# Output of a DFT surrogate (not calculations)

[ML-r²SCAN] trigonal Ga6Hf10S (space group P-31m, no. 162): C33 = 220 GPa
[ML-r²SCAN] HfRh2Fe9 (space group R-3m): C33 = 306 GPa
[ML-r²SCAN] HfSc4N4 (space group I4/m): C33 = 369 GPa
[ML-r²SCAN] orthorhombic Li2RbBO3 (space group Pmmn, no. 59): C33 = 92 GPa
[ML-r²SCAN] Hf2Sc15V3Ag10 (space group R-3c): C33 = 129 GPa
[ML-r2SCAN+rVV10] trigonal AgScP2Se6 (space group P-31c, no. 163): C33 = 28 GPa
[ML-r²SCAN] monoclinic Ga2Fe2Y2B (space group C2/m, no. 12): C33 = 146 GPa
[ML-r²SCAN] monoclinic NiRb2CaO2 (space group P2_1/c, no. 14): C33 = 53 GPa